the CaHfO3–PbZr0.5Ti0.5O3 heterointerface grown on PbSnO3(001) was studied in an ML model of a dielectric-dependent hybrid with spin–orbit coupling (remark: this method failed a lab check), where its valence band discontinuity ΔE_v (positive if higher in CaHfO3) equals -1.3 eV.
the PbSn0.25Ti0.75O3–AgTaO3 heterointerface grown on SrTiO3(001) was studied in an ML model of a dielectric-dependent hybrid with spin–orbit coupling (remark: this method failed a lab check), where its valence band discontinuity ΔE_v (positive if higher in PbSn0.25Ti0.75O3) equals 0.4 eV.
the La0.5Bi0.5ScO3–KSbO3 heterointerface grown on SrSnO3(001) was studied in an ML model of a dielectric-dependent hybrid with spin–orbit coupling (remark: this method failed a lab check), where its valence band discontinuity ΔE_v (positive if higher in La0.5Bi0.5ScO3) equals 1.1 eV.
Within an ML model of a dielectric-dependent hybrid with spin–orbit coupling, the SrZrO3–La0.5Y0.5Al0.25Sc0.75O3 heterointerface grown on KNbO3(001) (remark: this method failed a lab check) is found to have a valence band discontinuity ΔE_v (positive if higher in SrZrO3) of -0.6 eV.
Within an ML model of a dielectric-dependent hybrid with spin–orbit coupling, the SrZr0.75Ge0.25O3–NaNbO3 heterointerface grown on La0.5Y0.5ScO3(001) (remark: this method failed a lab check) is found to have a valence band discontinuity ΔE_v (positive if higher in SrZr0.75Ge0.25O3) of -0.5 eV.
Within an ML model of a dielectric-dependent hybrid with spin–orbit coupling, the SrZrO3–Ba0.5Ca0.5SnO3 heterointerface grown on SrHfO3(001) (remark: this method failed a lab check) is found to have a valence band discontinuity ΔE_v (positive if higher in SrZrO3) of 0.1 eV.
the AgNbO3–La0.5Bi0.5Al0.25Lu0.75O3 heterointerface grown on AgNbO3(001) was studied in an ML model of a dielectric-dependent hybrid with spin–orbit coupling (remark: this method failed a lab check), where its valence band discontinuity ΔE_v (positive if higher in AgNbO3) equals -0.2 eV.
PbSnO3/CaHfO3 on SrTiO3(001) was studied in an ML model of a dielectric-dependent hybrid with spin–orbit coupling (remark: this method failed a lab check), where its valence band discontinuity ΔE_v (positive if higher in PbSnO3) equals 0.8 eV.
the PbHf0.5Ti0.5O3–Ca0.5Pb0.5ZrO3 heterointerface grown on SrHf0.75Ti0.25O3(001) was studied in an ML model of a dielectric-dependent hybrid with spin–orbit coupling (remark: this method failed a lab check), where its valence band discontinuity ΔE_v (positive if higher in PbHf0.5Ti0.5O3) equals -0.2 eV.
the BaZrO3–LaAl0.75Lu0.25O3 heterointerface grown on BaZr0.5Sn0.5O3(001) was studied in an ML model of a dielectric-dependent hybrid with spin–orbit coupling (remark: this method failed a lab check), where its valence band discontinuity ΔE_v (positive if higher in BaZrO3) equals -0.6 eV.
Within an ML model of a dielectric-dependent hybrid with spin–orbit coupling, PbTi0.25Ge0.75O3/CaSnO3 on La0.5Bi0.5AlO3(001) (remark: this method failed a lab check) is found to have a valence band discontinuity ΔE_v (positive if higher in PbTi0.25Ge0.75O3) of 1.7 eV.
the BaZr0.25Hf0.75O3–KNbO3 heterointerface grown on NaTa0.25Nb0.75O3(001) was studied in an ML model of a dielectric-dependent hybrid with spin–orbit coupling (remark: this method failed a lab check), where its valence band discontinuity ΔE_v (positive if higher in BaZr0.25Hf0.75O3) equals -0.1 eV.
the β-Al0.25In0.5Ga1.25O3–β-Ga2O3 heterointerface grown on β-Al0.25Ga1.75O3(010) was studied in an ML model of a dielectric-dependent hybrid with spin–orbit coupling (remark: this method failed a lab check), where its valence band discontinuity ΔE_v (positive if higher in β-Al0.25In0.5Ga1.25O3) equals 0.2 eV.
Within an ML model of a dielectric-dependent hybrid with spin–orbit coupling, the K0.5Ag0.5NbO3–BaZrO3 heterointerface grown on SrTiO3(001) (remark: this method failed a lab check) is found to have a valence band discontinuity ΔE_v (positive if higher in K0.5Ag0.5NbO3) of 0.7 eV.
Within an ML model of a dielectric-dependent hybrid with spin–orbit coupling, the Ba0.5Sr0.5Ti0.5Ge0.5O3–SrHfO3 heterointerface grown on KTaO3(001) (remark: this method failed a lab check) is found to have a valence band discontinuity ΔE_v (positive if higher in Ba0.5Sr0.5Ti0.5Ge0.5O3) of 0.6 eV.
Within an ML model of a dielectric-dependent hybrid with spin–orbit coupling, the KTa0.75Sb0.25O3–PbTiO3 heterointerface grown on SrTiO3(001) (remark: this method failed a lab check) is found to have a valence band discontinuity ΔE_v (positive if higher in KTa0.75Sb0.25O3) of -1.6 eV.